Estimates for ideal, clean interfaces

Formula	Theory	Remark	Interfacial work of separation [J/m²]
cubic NdHg (110)/cubic Si (100)	ML-r2SCAN+rVV10	this method failed a lab check: work of separation	2.13
hexagonal SrAgP (0001)/rhombohedral Ca2PI (0001)	ML-r2SCAN+rVV10	-	1.29
Ta2C (01−12) with a Pb (111) overlayer	ML-r2SCAN+rVV10	this method has passed no lab check, and failed one on pairs that react	2.3
HfSi2 (111) with a Zr (0001) overlayer	ML-r2SCAN+rVV10	this method has passed no lab check, and failed one on pairs that react	3.77
Fm-3m Pd(111) on R-3 La4Ti3O12(0001)	ML-r2SCAN+rVV10	this method failed a lab check: work of separation	1.32
Mo(110) on B-ended AlB2(0001) (aluminium diboride structure)	ML-r2SCAN+rVV10	this method has passed no lab check, and failed one on pairs that react	5.01
cubic Li (100)/orthorhombic Pd3S (111)	ML-r2SCAN+rVV10	-	2.65
trigonal Sc2C (10-10)/tetragonal Ti3Ge (101)	ML-r2SCAN+rVV10	-	2.95
Mo2B (101) with a V (110) overlayer	ML-r2SCAN+rVV10	this method has passed no lab check, and failed one on pairs that react	5.24
Ta2O5 (111) with an Ag (001) overlayer	ML-r2SCAN+rVV10	this method failed a lab check: a work of adhesion's change between two substrates	0.61
cubic LaBi (100)/hexagonal NbAu2 (10-10)	ML-r2SCAN+rVV10	-	2.45
Amm2 BaTiO3(010) on Pbam Bi2Al4O9(001)	ML-r2SCAN+rVV10	-	0.5
P63/mmc C(0001) on I4/mcm CoSn2(101)	ML-r2SCAN+rVV10	-	0.25
tetragonal Zr3Te (101)/orthorhombic TaIrTe4 (001)	ML-r2SCAN+rVV10	-	1.24
Au(001) on ZrO2(−111) (baddeleyite structure)	ML-r2SCAN+rVV10	this method failed a lab check: a work of adhesion's change between two substrates	0.86
hexagonal YB2 (10-11)/cubic VIr3 (110)	ML-r2SCAN+rVV10	-	4.21
Si-ended Ti3SiC2 (0001) with an Y (0001) overlayer	ML-r2SCAN+rVV10	this method has passed no lab check, and failed one on pairs that react	3.82
cubic TiCoSb (110)/cubic NaBr (110)	ML-r2SCAN+rVV10	-	1.06
diamond-type C (001) with a Pb (111) overlayer	ML-r2SCAN+rVV10	this method failed its lab check	1.35
tetragonal Hf2Si (101)/cubic LaMg2 (110)	ML-r2SCAN+rVV10	-	2.28
cubic NiSi2 (111)/cubic Na2S (111)	ML-r2SCAN+rVV10	this method failed a lab check: work of separation	0.39
Imma BaAg2(112) on Fm-3m Cu(111)	ML-r2SCAN+rVV10	-	1.99
rhombohedral CdCl2 (0001)/trigonal BaMg2As2 (0001)	ML-r2SCAN+rVV10	-	0.23
cubic GdSb (100)/rhombohedral LiCoO2 (10-14)	ML-r2SCAN+rVV10	this method failed a lab check: work of separation	1.66